Estimates from a network trained on simulations:

compound, symmetry, system, functional, remark, transition level above valence band (+1/0) [eV]
double perovskite La2MgGeO6, -, Zr-for-La substitution, ML-HSE06 hybrid DFT, further charges may be stable, 5.03
platinic oxide (PtO2), Pnnm, F-for-O substitution, ML-HSE06 hybrid DFT, further charges may be stable, 1.38
zirconium trisulphide (ZrS3), Cmcm, F-for-S substitution, ML-r2SCAN+rVV10 with HSE06 band edges, further charges may be stable, 1.65
YMgAlS4, Imma, S vacancy, ML-HSE06 hybrid DFT, further charges may be stable, 1.93
Lu4AlIn3O16, Fmm2, In on the Lu site, ML-r2SCAN with HSE06 band edges, further charges may be stable, 0.79
Cu2HgSiTe2Se2, C2, P-for-Si substitution, ML-HSE06 hybrid DFT, further charges may be stable, 0.80
molybdic anhydride (MoO3), Pna21, Cl-for-O substitution, ML-DD-RSH-CAM, further charges may be stable, 3.13
LiAuF4, C2/c, F vacancy, ML-r2SCAN with HSE06 band edges, further charges may be stable, 1.87
gallium sesquioxide (Ga2O3), R-3c, F-for-O substitution, ML-HSE06 hybrid DFT, further charges may be stable, 4.64
K2ZnSb(SH)S3, P-1, Br on S's site, ML-HSE06 hybrid DFT, further charges may be stable, 2.01
ZnGa3ON3, P1, Te-for-N substitution, ML-r2SCAN with HSE06 band edges, further charges may be stable, 2.59
strontium trisulfide (SrS3), P-421m, interstitial H atom, ML-r2SCAN with HSE06 band edges, further charges may be stable, 0.98
Ca4GeP4, P42/nmc, O-for-P substitution, ML-HSE06 hybrid DFT, further charges may be stable, 0.72
AlN, P63mc, Si on N's site, ML-HSE06 hybrid DFT, further charges may be stable, 2.21
PdGeO4, C2/c, F-for-O substitution, ML-DD-RSH-CAM, further charges may be stable, 2.23
C9H5N3, P21/c, S on N's site, ML-HSE06 hybrid DFT, further charges may be stable, 1.19
CaNdAgTe3, P21/m, Hf on Nd's site, ML-r2SCAN+rVV10 with HSE06 band edges, further charges may be stable; 4f levels left out, 1.05
aluminium orthophosphate (AlPO4), P3121, N-for-O substitution, ML-HSE06 hybrid DFT, further charges may be stable, 1.34
Se2O3(PO4)2, Pnma, O self-interstitial, ML-r2SCAN with HSE06 band edges, further charges may be stable, 1.62
CoTeCl, Pnnm, Cl vacancy, ML-HSE06 hybrid DFT, further charges may be stable, 0.68
Na4TaNb3O12, R3, Na on the Ta site, ML-HSE06 hybrid DFT, further charges may be stable, 1.60
AlGeTe, Pbca, Al vacancy, ML-r2SCAN with HSE06 band edges, further charges may be stable, 0.15
Ba2TiSi2O8, P4bm, Ta-for-Ti substitution, ML-HSE06 hybrid DFT, further charges may be stable, 4.61
columbite-type zinc metavanadate, -, vanadium self-interstitial, ML-r2SCAN with HSE06 band edges, further charges may be stable, 2.58